| Crystal | Symmetry | Functional | Static relative permittivity |
|---|---|---|---|
| Sr$_{3}$NI$_{3}$ | P3m1 | ML-r²SCAN+rVV10 | 9 |
| InHgW2Se4 | Pmmm | ML-HSE06+D3 | 18 |
| MgZn$_{2}$Ga$_{12}$P$_{12}$S$_{3}$ | Pca2$_{1}$ | ML-r2SCAN | 11 |
| Zn$_{6}$Cd$_{5}$Sn$_{4}$O$_{15}$ | P2$_{1}$/m | ML-r²SCAN+U and HSE06 | 14 |
| NiNb$_{2}$O$_{6}$ (nickel niobate) | P$\bar{1}$ | ML-r2SCAN | 19 |
| WTe$_{2}$ (tungsten ditelluride) | R3m | ML-HSE06+D3 | 15 |
| B(SO$_{4}$)F | C2/c | ML-r²SCAN+U and HSE06 | 4.2 |
| SrYAgO$_{3}$ | C2/m | ML-r2SCAN | 14 |
| Mg$_{2}$Cd$_{2}$TeSe$_{2}$S | P$\bar{1}$ | ML-HSEsol | 8 |
| C$_{10}$H$_{6}$PtN$_{4}$NiS$_{4}$ | P2$_{1}$/m | ML-r²SCAN+U+rVV10 and HSE06 | 4.9 |
| LuGa2O4I | P4/mmm | ML-r2SCAN | 15 |
| CsCaHF2 | P4/mmm | ML-r2SCAN | 8 |
| NiTiTlO6 | P42nm | ML-r²SCAN+U and HSE06 | 35 |
| MgSc$_{4}$Al$_{6}$O$_{16}$ | P$\bar{3}$m1 | ML-r2SCAN | 11 |
| K5Mn3F14 | Cccm | ML-r²SCAN+U and HSE06 | 7 |
| In$_{9}$Sb$_{6}$As$_{3}$P$_{2}$Se$_{12}$S$_{18}$ | P$\bar{1}$ | ML-r²SCAN and r²SCAN+rVV10 | 20 |
| Zn2HfRuO6 | P21/c | ML-PBEsol+U | 30 |
| Ni$_{3}$Al$_{7}$O$_{13}$I | F$\bar{4}$3c | ML-r²SCAN+U and HSE06 | 12 |
| V$_{2}$W$_{2}$O$_{11}$ | Amm2 | ML-r²SCAN and HSE06 | 51 |
| GeMoSe$_{5}$ | P1 | ML-r²SCAN and r²SCAN+rVV10 | 10 |
| Pa$_{2}$SnO$_{6}$ | Pmc2$_{1}$ | ML-r2SCAN | 35 |
| Hg$_{2}$Mn$_{2}$SF$_{6}$ | C222 | ML-r²SCAN+U and PBEsol+U | 12 |
| K$_{3}$Ag$_{9}$Te$_{2}$Se$_{2}$SO | P1 | ML-r²SCAN and r²SCAN+rVV10 | 14 |
| WC$_{4}$O$_{4}$ | Ibam | ML-r²SCAN and r²SCAN+rVV10 | 5.3 |
| Ba$_{2}$HfS$_{4}$ | Pbam | ML-r2SCAN | 36 |
| SrF2 | Fm-3m | ML-r2SCAN | 6.5 |
| Rb$_{2}$Sc$_{2}$ZrS$_{6}$ | C2/m | ML-r2SCAN | 15 |
| LaYO$_{2}$Br$_{2}$ | P4mm | ML-r²SCAN+rVV10 | 14 |
| RbFe2SbO6 | R3 | ML-r²SCAN+U, with HSE06's ε∞ | 11 |
| NaY2Mg2AsS4 | C2/m | ML-r2SCAN | 17 |
| Cu$_{3}$SiO$_{5}$ | Cmmm | ML-r²SCAN0 | 7 |
| Fr$_{6}$Cs$_{3}$Si$_{2}$TeCl$_{3}$O$_{9}$ | P$\bar{4}$m2 | ML-r²SCAN0 | 8 |